Estimated by a model fitted to DFT

At the ML-predicted HSE06 level, Co at an interstitial site next to the C interstitial in ferroelectric orthorhombic HfO2 shows a fixed-charge binding energy (q = -3) of 0.66 eV.
At the ML-HSE06 level, the As_O-Sr_Zr pair in monoclinic ZrO2 shows an energy gain upon As_O(+5) + Sr_Zr(-2) → As_O–Sr_Zr(+3) of 2.84 eV.
According to ML-HSE06, a single F interstitial immediately neighbouring Cr at an interstitial site in c-Si has a binding energy (positive if they attract) (Fermi level at the valence band's top) of -0.07 eV.
At the ML-predicted HSE06 level, a complex of magnesium substituting for silicon and an extra, interstitial nitrogen atom in α-quartz SiO2 (remark: shallow levels aren't counted) shows a location of ε(+1/0) above the valence band edge of 2 eV.
At the ML-predicted HSE06 level, a nearest-neighbor pair of S in place of one O atom and a Ca atom occupying an In site in bixbyite In2O3 (remark: shallow levels aren't counted) shows an energy of the +1/-1 transition below the conduction band bottom of 0.5 eV.
According to ML-HSE06, B on Si's site next to Sb on C's site in 3C-SiC has a binding energy (Fermi level at the valence band's top) of 1.8 eV.
At the surrogate HSE06 level, a nearest-neighbor pair of a Ni interstitial and Zn substituting for Ga in wurtzite GaN (remark: shallow levels aren't counted) shows a position of the 0/-1 level above the VBM of 2.48 eV.
At the ML-HSE06 level, the 1NN complex of the V_In defect with Ti on the In sublattice in CuAu-type InGaAs2 (an ordered alloy) shows a fixed-charge binding energy for Ti_In(+1) + v_In(-2) + e⁻ → Ti_In–v_In(-2) of 0.74 eV.
According to ML-HSE06, an extra, interstitial O atom beside a Lu_Ga substitution in monoclinic Ga2O3 has a binding energy with pair and constituents neutral of 0.42 eV.
According to estimated HSE06, C on O's site next to interstitial Mn in rutile GeO2 (remark: shallow levels aren't counted) has a +5/+3 level, VBM-referenced of 0.7 eV.
According to ML-predicted HSE06, the Te_O substitutional defect adjacent to the H interstitial in alpha-Al2O3 (R-3c) (remark: shallow levels aren't counted) has a +1/-1 thermodynamic level (from VBM) of 5.67 eV.
According to ML-predicted HSE06, a nearest-neighbor pair of a missing O atom and Mo at a La site in hexagonal La2O3 (remark: shallow levels aren't counted) has a thermodynamic charge transition level (-1/-2) from the valence band of 4.55 eV.
According to ML-r2SCAN, interstitially diffusing B carrying total charge +1 in rhombohedral LaAlO3 has an energy barrier for diffusion (excluding formation) of 1.6 eV.
According to ML-estimated HSE06, a niobium atom occupying an aluminum site paired with an Al_i interstitial in wurtzite AlN (remark: shallow levels aren't counted) has a +3/+2 ionization level above the VBM of 2.99 eV.
According to ML-HSE06, interstitially diffusing Te [0] in SnO (tetragonal) has a diffusion barrier of 0.66 eV.
At the ML-estimated HSE06 level, the Na_In-V_Ga pair in InGaZnO4 (P2/m) (an ordered alloy) shows an energy gain upon Na_In(+1) + v_Ga(0) → Na_In–v_Ga(+1) of 1.5 eV.
According to ML-HSE06, a complex of La substituting for C and a missing C atom in diamond (C) has a fixed-charge binding energy for La_C(0) + v_C(-1) → La_C–v_C(-1) of 9.97 eV.
At the ML-estimated HSE06 level, one Re atom in place of a host Zr atom directly beside the Ca-on-Zr substitution in HfZrO4 (Pc) (an ordered alloy) shows a binding energy for Ca_Zr(-2) + Re_Zr(-1) → Ca_Zr–Re_Zr(-3) of -0.17 eV.